# Learned estimates of DFT results for materials that may not exist

Calculations on SrCa<sub>2</sub>In<sub>6</sub>O<sub>12</sub> (P-6) with ML-r²SCAN yield a maximum longitudinal piezoelectric stress coefficient of 0.26 C/m².
Calculations on ScMgSbTe (P6<sub>3</sub>mc) with ML-r²SCAN yield a maximum longitudinal piezoelectric stress coefficient of 0.36 C/m².
Calculations on Nb<sub>2</sub>Co<sub>2</sub>InSb (I-42d) with ML-r²SCAN yield a maximum longitudinal piezoelectric stress coefficient of 1.73 C/m².
Calculations on RbAsB<sub>2</sub>O<sub>6</sub> (Cc) with ML-r²SCAN yield a maximum longitudinal piezoelectric stress coefficient of 0.20 C/m².